Machine-learning estimates, not calculations

* P6/mmm YSi2(10-11) on P4/mbm YB4(100): surrogate r2SCAN+rVV10 interface separation energy 2.17 J/m²
* tetragonal TaRu(111) grown on rhombohedral cadmium chloride (0001): surrogate r2SCAN+rVV10 (remark: this method failed a lab check: work of separation) interface separation energy 0.66 J/m²